A fitted model's guesses for possibly hypothetical materials (not first-principles results):

Formula; Symmetry; Method; Remark; Result
ZrOS(110)/tetragonal GeO2(110) interface; -; ML-r²SCAN+rVV10 with HSE06 band edges; -; valence offset (film less substrate) 1.6 eV
monoclinic TiTa2O7; P21/c, #14; ML-r²SCAN+rVV10; -; mean electron mass 1.4 electron masses
amorphous Al-Si-Ti-O (cation ratio Al:Si:Ti = 52:35:13); -; ML-HSE; a learned potential made the glass; predicted gap with tail states 4.5 eV
amorphous Ca-doped SiO2 (14 cation % Ca); -; ML-r²SCAN; a learned potential made the glass; static dielectric constant 5.1
amorphous Sn40Si30Se30 oxide; -; ML-r²SCAN; a learned potential made the glass; static dielectric constant 8
Ni2Mo3As2O16; C2/m; ML-r²SCAN; -; bulk modulus 96 GPa
MgTlCdAgSe4; P-1; ML-r²SCAN+rVV10; -; shear modulus 12 GPa
P63/mmc AgCoO2(10-10) on F-43m BeS(110); -; ML-r²SCAN+rVV10 with HSE06 band edges; -; valence offset (film less substrate) 0.0 eV